formula	space group	functional	r²SCAN bandgap including SOC [eV]
C7H5Cl2N3	P-1, No. 2	ML-r2SCAN + spin-orbit coupling	3.45
Sn3Ba2S8	R-3m, No. 166	ML-r2SCAN + spin-orbit coupling	1.24
KBe4B3O9	Pnma, No. 62	ML-r2SCAN + spin-orbit coupling	6.17
C13H11FeNO	P-1, No. 2	ML-r2SCAN + spin-orbit coupling	2.61